Estimated by a model fitted to DFT

Formula & Functional & Work of separation [J/m²] \\
\hline
Co$_{2}$FeGa(100) with a V$_{2}$AlC(0001) overlayer & ML-r2SCAN+rVV10 & 5.21 \\